Predictions of a model fitted to DFT for materials that may not exist:

Calculations on MoGdN3 (No. 15) with ML-r2SCAN yield a high-frequency relative permittivity of 7.28.

Calculations on MoYS3 (No. 148) with ML-HSE06 yield a high-frequency relative permittivity of 8.2.

With ML-r2SCAN, we obtain for Cu2HgSiAgTe3 (No. 8) a high-frequency relative permittivity of 14.0.

With ML-r2SCAN, we obtain for BaGa2GeSe6 (P1) an electronic part of the relative permittivity at the r²SCAN level of 6.41.

Calculations on Th2LiRb3S6 (No. 12) with ML-HSE06 yield a high-frequency relative permittivity of 4.19.

With ML-r²SCAN and HSE06, we obtain for Fe2Pr2O3Se2 (No. 139) a high-frequency relative permittivity of 5.84.

With ML-HSE06, we obtain for MnZn3O4 (No. 31) a high-frequency relative permittivity of 3.84.

Calculations on Cs2SeO4 (No. 62) with ML-HSE06 yield a high-frequency relative permittivity of 2.48.